Estimates, from a fitted model

Columns: ML-estimated volume per atom V₀ [Å³]; ML-estimated energy of formation [eV/atom]
UCuSe₂, 21.9 -1.10
K₄ThCr₄O₁₆, 16.45 -2.21
RbThN₂O₈, 14.55 -1.43
Pu₂Se₃ (plutonium(III) selenide), 25.0 -1.92
U₀.₇₅Ta₀.₂₅O₂, 13.45 -3.55
Li₂ThSb₂, 24.8 -0.87
AmBr₃O₉, 15.44 -0.66
U₂Ti₃As₄, 18.82 -1.04
UGe₂Pt₂, 18.24 -0.72
CaNp₂SeO₉, 14.57 -2.65
NaUFe₅O₁₂F, 11.33 -2.07
K2PuF4O2, 16.60 -3.10
UV4P2, 14.54 -0.79
Pbca ThAs₂O₉, 16.33 -1.83
Na₂US₃, 22.9 -1.68
P3Pa5H, 19.41 -0.94
NdU₃Te₂O₂₂, 17.49 -2.06
U₂SbSn₂, 26.2 -0.46
I4/mmm PuAl₂Pt₂, 18.06 -1.03
U0.8Os0.2AgSeO7, 15.44 -1.53
USi₄, 17.04 -0.32
ThPd₂Ge₂, 18.62 -0.86
Th₂ZnAs₃O₁₂, 13.73 -2.47
K₂PuAg₂S₄, 25.1 -1.20
NaUB₅O₁₂H, 11.54 -2.63
Na₂UO₂Cl₄·2H₂O, 16.49 -1.80
Sr₂US₆, 23.8 -1.75
Ir₀.₃₈Np₀.₆₂S₂, 19.71 -1.18
I41/acd Li2USnSe6, 25.0 -1.04
ThInCu₂, 19.42 -0.32
Th0.2Cr0.8, 16.20 0.08